I4/mcm W5Si3(110) on F-43m AlSb(110) / ML-r2SCAN+rVV10 with HSE06 band edges (remark: this method failed a lab check) / electron barrier: 0.86 eV